Surrogate-model predictions

| Crystal | System | Method | Result |
|---|---|---|---|
| β-Ga2O3 | Zn_Ga-Na_i complex | ML-predicted HSE06 | binding energy of the neutral pair 3.92 eV |
| ferroelectric orthorhombic HfO2 | In atom occupying a Hf site paired with Na substituting for Hf | estimated HSE06 | binding energy (positive if they attract) (between neutral defects) 0.8 eV |